Estimates, from a fitted model

For each compound: ML-estimated band gap [eV]; ML-estimated room-temperature thermal conductivity [W/(m K)]
Rb0.95K0.05Hg4In5S12 = 2.05 0.87
gallium magnesium oxide (Ga1.96Mg0.04O3) = 5.05 10.8
KNbBr4O = 2.28 0.60
thallium indium tin selenide (Tl0.9In0.8Sn0.2Se2) (space group I4/mcm) = 1.64 0.402
CsPbI0.86Br2.14 = 2.21 0.237
potassium bismuth telluride (KBiTe2) = 0.58 0.78
Fe1.92Al0.08SiO4 (space group Pnma) = 3.33 2.89
ErBP2O8 = 8.32 4.24
BaZrSb0.6N1.4 (space group P4/nmm) = 0.79 2.32
IrFeO4 = 0.67 19.6
lanthanum zinc antimonide (LaZn3Sb3) = 0.07 1.94
palladium platinum sulfide (Pd0.1Pt0.9S) = 0.98 12.4
cadmium silver bismuth selenide (CdAgBiSe3) = 0.77 0.413
Ge0.1Si0.9C = 2.86 125
ZnSrTeO = 2.62 2.08
Sr5S4Te = 3.89 4.52
As2K3P3SiZn4 = 1.50 1.86
zinc cadmium gallium telluride (Zn4CdGa2Te8) = 1.71 2.12
barium iron iridium oxide (Ba8Fe2IrO14) = 0.94 1.66
rubidium cesium lead iodide (Rb0.3Cs0.7PbI3) (space group Pnma) = 1.92 0.229
KSbPbS5 = 1.88 0.91
Sn2Ba6B2Se11S = 1.99 0.56
BaCaGaGeN = 0.69 1.89
Al0.1In0.9CuS2 = 1.59 3.57
thallium gallium indium telluride (TlGa0.6In0.4Te2) = 0.89 0.448
Ca2GaNbO6 = 3.88 3.04
K2SnH2Br4 = 3.69 0.59
Cd3AsS4Br = 2.54 0.78
cesium silver oxide (Cs0.2Ag1.8O) = 1.46 0.92
Na0.29K0.71AsSe2 (space group Cc) = 1.89 0.78
Si2Os = 0.94 19.9
barium chromium selenide (Ba0.1224Cr1.9176Se3) = 0.76 1.87